# A fitted model's guesses for possibly hypothetical materials (not first-principles results)

an ML model of the study of adsorption in HSE06+D4 (starting from r²SCAN's structures) run on Mn1 Te2 Zn1(112̄0) surface (space group R3m) finished: HSE06-D4 adsorption energy of OH = 0.65 eV
ML-r2SCAN run on Al1 Ni2 Tb2 (space group P6̄m2) finished: free-carrier plasma frequency = 3.83 eV
ML-r²SCAN+rVV10 run on Ba1 La1 Li1 O3 (space group Cmcm) finished: predicted VBM–CBM gap = 3.32 eV
ML-r²SCAN+U run on CaHoV2O6 (space group Pc) finished: hole effective mass = 6.4 m_e
ML-r²SCAN+rVV10 run on C1 F3 Na1 O3 S1(101̄1) surface (space group R3̄), from the bulk band edges finished: E_vac − E_VBM = 8.26 eV
ML-r²SCAN+U, with HSE06's ε∞ run on As2 Cu2 O8 Sr1 (space group R3̄) finished: static dielectric constant κ = 14.1
ML-r2SCAN run on Al1 Au1 La1 (space group P2₁3) finished: B0 = 77 GPa
ML-HSE06 run on BeH(BH4) (space group C2221) finished: predicted VBM–CBM gap = 6.39 eV
ML-HSE06 with spin–orbit coupling run on In₀.₇₅Al₀.₁₈₇₅Ga₀.₀₆₂₅As/InAs₁₋ₓPₓ (x = 0.5625) heterojunction, (001) orientation, at the in-plane lattice constant of InAs (remark: this method failed a lab check) finished: CBO (second layer relative to the first layer) = 0.03 eV
ML-r2SCAN run on Ge2 La5 Si1 (space group I4/mcm) finished: predicted VBM–CBM gap = 0.00 eV
an ML model of the study of adsorption in HSE06+D4 (starting from r²SCAN's structures) run on Fe1 Ge7 Mn8 N16(112) surface (space group P4̄) finished: O* adsorption energy ΔE_ads (hybrid DFT, HSE06+D4) = 0.46 eV
ML-r2SCAN run on amorphous Mg56Si33La11 oxynitride with 8% N (remark: a learned potential made the glass) finished: ΔEf = -2.86 eV/atom
ML-r²SCAN+rVV10 run on single-layer MoSi₂N₄ on a Sn(100) electrode finished: ideal work of separation (unrelaxed) = 0.32 J/m2
ML-r²SCAN with HSE06's shift run on amorphous 89WO₃–6SrO–5SiO₂ (mol%) (remark: a learned potential made the glass; this method failed a lab check) finished: predicted Tauc gap = 4.04 eV
ML-r2SCAN run on YGe3 (space group Pm-3m), (211) surface finished: surface energy per unit area = 0.52 J/m2
ML-r²SCAN+rVV10 with HSE06 band edges run on Cu(100) [Fm3̄m] deposited on CaMg₂Bi₂(0001) [P3̄m1] (remark: this method failed a lab check) finished: n-type Schottky barrier = 0.47 eV